Predictions of a model fitted to DFT for known or invented materials (not first-principles results):

| Compound | Functional | Remark | Formation energy [eV/atom] |
|---|---|---|---|
| glassy Mo0.78B0.15Co0.07 | ML-r²SCAN | a learned potential made the glass | 0.18 |
| glassy Ti0.6Zr0.24B0.16 | ML-r²SCAN | a learned potential made the glass | -0.05 |
| Zn0.58Mg0.25W0.09Ga0.08Ox glass | ML-r²SCAN+rVV10 | a learned potential made the glass | -2.02 |
| glassy Co0.87Nb0.1Mo0.03 | ML-r²SCAN | a learned potential made the glass | 0.12 |